Compound; Space group; System; Method; Remark; Result
Nb2CS2/1L-MoTe2 contact; -; -; ML-r²SCAN+rVV10; -; energy per unit area to separate the interface into unrelaxed slabs 0.4 J/m^2
ErAgS2; P-421m; at 300 K; ML-r²SCAN+rVV10; -; isotopically pure κ_ph 1.8 W m-1 K-1
CaAs2O6; P-31m; S on As's site, in the growth that favours it most; ML-r²SCAN with HSE06 band edges; further charges may be stable; formation energy for E_F in the middle of the band gap 1.2 eV
4H-SiC covered by Nb0.7Bi0.3O2.2; -; -; ML-r²SCAN with hybrid band edges; "a learned potential made the glass; this method failed a lab check"; conduction band discontinuity (Nb0.7Bi0.3O2.2 minus 4H-SiC) -0.2 eV
CdS0.125Se0.5625Te0.3125/Hg0.25Zn0.75S0.0625Se0.0625Te0.875 heterojunction grown on GaSb(110); -; -; ML-HSE06 + spin-orbit coupling; this method failed a lab check; ΔE_v (CdS0.125Se0.5625Te0.3125 relative to Hg0.25Zn0.75S0.0625Se0.0625Te0.875) -0.4 eV
Tc3Pt on amorphous HfO2 with 2 O/nm² between them; -; -; ML-r2SCAN meta-GGA; a learned potential made the glass; work per unit area to separate the interface without relaxation 2.6 J/m^2
amorphous B37N39Si19C5 at 2.301 g/cm³; -; -; ML-r²SCAN+rVV10; a learned potential made the glass; formation energy per atom -0.6 eV per atom
AcAl2BiMoO9; Pa-3; -; ML-HSE06 hybrid DFT; -; predicted energy gap 3.4 eV
BiSiS3; R-3, rhombohedral; S vacancy defect (VS), in the growth environment that most promotes this defect; ML-r²SCAN+rVV10 with HSE06 band edges; further charges may be stable; formation energy for E_F in the middle of the band gap 1.3 eV
AlP/In0.0625Al0.9375As0.9375P0.0625 on GaP(110); -; -; ML-HSE06 + spin-orbit coupling; this method failed a lab check; ΔE_v (AlP relative to In0.0625Al0.9375As0.9375P0.0625) -0.8 eV
La3Cr on HfSiO4; -; -; ML-r2SCAN meta-GGA; "a learned potential made the glass; this method failed a lab check"; WF_eff 3.7 eV
Co(0001)/1L-α-In2Se3 (octahedral In down) contact; -; -; ML-r²SCAN+rVV10; -; energy per unit area to separate the interface into unrelaxed slabs 2.2 J/m^2
Co6Ga2B; P-3m1; -; ML-r2SCAN meta-GGA; -; bulk modulus 180 GPa
Mg3HfZn4; I4/mmm; -; ML-r²SCAN, quasi-harmonic to first order; -; direction-averaged linear expansion coefficient α_L(300 K) computed with the r2SCAN functional 17 ppm/K
amorphous Si3Pr4 on GaN; -; -; ML-r²SCAN with hybrid band edges; "a learned potential made the glass; this method failed a lab check; 4f levels left out"; conduction band discontinuity (Si3Pr4 minus GaN) 0.7 eV
AgScNb2O7; C2, monoclinic; -; ML-r2SCAN meta-GGA; -; shear modulus μ 37 GPa
In0.375Ga0.625As0.6875Sb0.3125/Zn0.5Cd0.5Te heterojunction grown on CdTe(001); -; -; ML-HSE06 + spin-orbit coupling; this method failed a lab check; ΔE_v (In0.375Ga0.625As0.6875Sb0.3125 relative to Zn0.5Cd0.5Te) 0.6 eV
Sr0.5Pb0.5HfO3/AgTaO3 on La0.5Bi0.5Al0.75Sc0.25O3(001); -; -; an ML model of a dielectric-dependent hybrid + spin-orbit coupling; this method failed a lab check; ΔE_v (Sr0.5Pb0.5HfO3 relative to AgTaO3) 0.4 eV
GaAs/In0.1875Al0.0625Ga0.75As heterojunction grown on InP(001); -; -; ML-HSE06 + spin-orbit coupling; this method failed a lab check; ΔE_v (GaAs relative to In0.1875Al0.0625Ga0.75As) 0.1 eV
amorphous Ir68P32 oxide; -; -; ML-r²SCAN with HSE06's shift; "a learned potential made the glass; this method failed a lab check"; predicted band gap energy by the Tauc method 3.8 eV
NbSn2/InGaAs2(001) Schottky contact; -; -; ML-r2SCAN meta-GGA; -; specific interface energy γ_i 0.8 J/m^2
amorphous Zn46Ga36W18 oxide; -; -; ML-r²SCAN+rVV10; a learned potential made the glass; dens. 5.7 g/cm3
(10-10) TbPt2Sn surface; P63/mmc, hexagonal; -; ML-r2SCAN meta-GGA; -; workfunction 4.0 eV
Si2CTe; P-421m, tetragonal; -; ML-LAK; -; predicted energy gap 0.5 eV